crystal  method  remark  unrelaxed work of separation [J/m²]
SiO2 covered by Co3W  ML-DFT (r2SCAN)  a learned potential made the glass  1.08
Pt3Mg on amorphous ZrO2  ML-DFT (r2SCAN)  a learned potential made the glass  2.23
ZrO2 covered by ScRe  ML-DFT (r2SCAN)  a learned potential made the glass  4.25
crystalline Al3W on amorphous Al2O3  ML-DFT (r2SCAN)  a learned potential made the glass  1.75
Au3Ni on amorphous HfSiO4 with 2 O/nm² between them  ML-DFT (r2SCAN)  a learned potential made the glass  1.06
ZrO2 covered by Ga3Co  ML-DFT (r2SCAN)  a learned potential made the glass  0.77
ZrO2 covered by crystalline Hf3AlN4, interfacial oxygen 4.5 nm⁻²  ML-DFT (r2SCAN)  a learned potential made the glass  5.53
Al2O3 covered by Sr3Ni  ML-DFT (r2SCAN)  a learned potential made the glass  2.30
HfSiO4 covered by crystalline Pd3Pt  ML-DFT (r2SCAN)  a learned potential made the glass  0.70
Al2O3 covered by largely disordered Pb3Ru  ML-DFT (r2SCAN)  a learned potential made the glass  0.30
Al2O3 covered by BaNi  ML-DFT (r2SCAN)  a learned potential made the glass  1.88
HfO2 covered by Hf3Lu, interfacial oxygen 2 nm⁻²  ML-DFT (r2SCAN)  a learned potential made the glass  3.95